Machine-learning estimates, not calculations

surrogate r2SCAN+rVV10 run on Hf5Al3N(10-11) grown on α-W(111) finished: work of separation (WoS) = 4.51 J/m2
surrogate r2SCAN+rVV10 run on W2C(010) grown on V2C(110) finished: work of separation (WoS) = 5.94 J/m2
surrogate r2SCAN+rVV10 run on KPrS2(0001) grown on AgInSe2(101) finished: work of separation (WoS) = 0.4 J/m2
surrogate r2SCAN+rVV10 run on GaAs(111)B grown on TlInSe2(100) finished: work of separation (WoS) = 0.44 J/m2
surrogate r2SCAN+rVV10 run on P63mc MoN(11-20) on Pm-3m SrTl(110) finished: work of separation (WoS) = 2.02 J/m2
surrogate r2SCAN+rVV10 run on Nb3B4(001) grown on LiO(0001) (remark: this method failed a lab check: work of separation) finished: work of separation (WoS) = 6.42 J/m2
surrogate r2SCAN+rVV10 run on Ba2Bi2O5(10-1) grown on BaMg2P2(0001) finished: work of separation (WoS) = 0.98 J/m2
surrogate r2SCAN+rVV10 run on Ta(110) on BaSO4(100) (baryte structure) (remark: this method failed a lab check: a work of adhesion's change between two substrates) finished: interfacial cleavage energy = 0.81 J/m2
surrogate r2SCAN+rVV10 run on LuVO4(110) grown on TbPO4(110) finished: work of separation (WoS) = 1.48 J/m2
surrogate r2SCAN+rVV10 run on ZrW2(110) grown on YF3(010) (remark: this method failed a lab check: work of separation) finished: work of separation (WoS) = 1.05 J/m2
surrogate r2SCAN+rVV10 run on N-terminated Ti3AlN(001) with a Ce(001) overlayer (remark: this method has passed no lab check, and failed one on pairs that react) finished: interfacial cleavage energy = 2.32 J/m2
surrogate r2SCAN+rVV10 run on Li3PO4(010) with an Au(001) overlayer (remark: this method failed a lab check: a work of adhesion's change between two substrates) finished: interfacial cleavage energy = 0.59 J/m2
surrogate r2SCAN+rVV10 run on Pd(110) grown on PbTi3O7(100) (remark: this method failed a lab check: work of separation) finished: work of separation (WoS) = 1.14 J/m2
surrogate r2SCAN+rVV10 run on Pd(100) grown on Th(111) finished: work of separation (WoS) = 4.81 J/m2
surrogate r2SCAN+rVV10 run on Fm-3m Co2FeAl(110) on P213 RuSi(110) (remark: this method failed a lab check: work of separation) finished: work of separation (WoS) = 4.18 J/m2
surrogate r2SCAN+rVV10 run on WSi2(001) grown on MnAl(001) finished: work of separation (WoS) = 3.99 J/m2